A fitted model's guesses for real and hypothetical materials (not simulated directly).

| formula | space group | system | theory | result |
|---|---|---|---|---|
| AlLiSi$_{2}$As$_{4}$ (001) surface | P$\bar{4}$2c | - | ML-RPBE | OOH adsorption energy using the revised PBE functional of Hammer, Hansen and Nørskov 3.01 eV |
| Zn$_{3}$O$_{2}$Se (211) surface | P4$_{2}$/mnm | - | an ML model of the study of adsorption in HSE06+D4 (starting from r2SCAN's structures) | H adsorption energy (HSE06+D4) 0.34 eV |
| HfZn$_{3}$ intermetallic | Pnma | (001) facet | ML-RPBE | OH adsorption energy using the revised PBE functional of Hammer, Hansen and Nørskov -1.29 eV |
| magnesium hafnium cobalt carbide (Mg$_{2}$HfCo$_{20}$C$_{6}$) | Fm$\bar{3}$m | (111) facet | an ML model of the study of adsorption in HSE06 (starting from r2SCAN+rVV10's structures) | CO adsorption energy (HSE06) -2.21 eV |
| Zr6NiZn5 | Immm | (100) surface | an ML model of the study of adsorption in HSE06+D4 (starting from r2SCAN's structures) | COOH adsorption energy (HSE06+D4) -2.90 eV |
| yttrium nickel ruthenium germanide (YNiRuGe$_{2}$) | I$\bar{4}$m2 | (118) facet | an ML model of the study of adsorption in HSE06+D4 (starting from r2SCAN's structures) | OH adsorption energy (HSE06+D4) -1.25 eV |
| BiNbO4 | I41md | (100) surface | ML-r2SCAN | energy of fluorine adsorption with the regularized-restored SCAN (r²SCAN) functional 0.98 eV |
| ZrTi | P-6m2 | (20-21) surface | ML-RPBE | RPBE adsorption energy of H -1.00 eV |